These calculated values have been blurred a little, so none is exact

Q: What does approximate HSE06 hybrid DFT give for the complex formed by Na at the Ca position and Y at the Ca position in alpha-CaF2?
A: The complex binding energy for Fermi level at the host's own trapped hole's level (positive = bound) is -0.34 eV.

Task: estimate the approximate HSE06 hybrid DFT result for the complex formed by Sc at the Hf position and W at the Hf position in ordered Hf0.5Zr0.5O2 (Pc, #7) (ordered alloy).
Answer: complex binding energy for (Sc(Hf)-W(Hf))²⁺ formed from Sc(Hf)⁰ + W(Hf)²⁺ (positive = bound) -0.06 eV

Task: estimate the approximate HSE06 hybrid DFT result for the complex formed by Si at the Al position and Ti at the Al position in AlN.
Answer: complex binding energy for neutral pair from neutral constituents (positive = bound) 1.32 eV

Q: What does approximate HSE06 hybrid DFT give for the complex formed by a substitutional Au dopant and a substitutional N dopant in Si?
A: The complex binding energy for (Au(Si)-N(Si))⁺ formed from Au(Si)⁰ + N(Si)⁺ (positive = bound) is 1.24 eV.